- Ag2ZnSc2S5 (C2221): ML-DFT (r2SCAN) electronic permittivity by r2SCAN 7.66
- amorphous SiO₂/HfO₂ with a mixed-oxide dipole layer (50% Dy, 50% Ta): ML-DFT (r2SCAN) (remark: a learned potential made the glass; this method failed a lab check; the HfO2 is largely crystalline) threshold shift -0.175 V
- AgTaO₃/PbTiO₃ heterojunction, pseudomorphic on BaSn₀.₅Ge₀.₅O₃(001): an ML model of a dielectric-dependent hybrid with spin–orbit coupling (remark: this method failed a lab check) hole barrier from the first layer into the second -0.53 eV
- Al5 Mo2 (I4̄, tetragonal), (110) surface plane: ML-DFT (r2SCAN) work function 4.31 eV
- B1 Ga3 O48 Tl28 (P1̄, triclinic): ML-DFT (r2SCAN) estimated band gap 0.06 eV
- Nb2Pd2GaSb (I-42d): ML-DFT (r2SCAN) (remark: without LO-TO splitting) top optical phonon 245 cm-1
- TaMnFeSi (F-43m), (331) surface: ML-r2SCAN+rVV10 surface energy 3.53 J/m2
- Cu2 Gd1 Si1 Y2 (P6̄m2, hexagonal): ML-hybrid DFT (HSE06) estimated band gap 0.00 eV
- amorphous Si₀.₅₉La₀.₃₄Mg₀.₀₇O₁.₇₆: ML-DFT (r2SCAN) (remark: a learned potential made the glass) formation energy -3.22 eV/atom
- KSbO₃/SrHfO₃ heterojunction, pseudomorphic on SrZrO₃(001): an ML model of a dielectric-dependent hybrid with spin–orbit coupling (remark: this method failed a lab check) hole barrier from the first layer into the second 0.27 eV
- amorphous Ta75Mo20P5 oxide: ML-r2SCAN+rVV10 (remark: a learned potential made the glass) Young's modulus 78 GPa
- FeCo₂Si/Ge (001) stack: ML-r2SCAN with HSE06 band edges (remark: this method failed a lab check) electron barrier 0.56 eV
- Ge2 La3 Mn1 S6 (C2, monoclinic), (001) surface plane: an ML model of the study of adsorption in HSE06+D4 (starting from r2SCAN's structures) adsorption energy of H by HSE06+D4 0.18 eV
- TiAl₂/InGaAs₂ (001) stack: ML-DFT (r2SCAN) interface energy 0.79 J/m²
- Ba1 Cd1 O7 P2 (P1̄, triclinic): ML-DFT (r2SCAN) mean electron mass 0.53 m_e
- B2 Cr1 (P6/mmm, hexagonal): ML-DFT (r2SCAN) estimated band gap 0.00 eV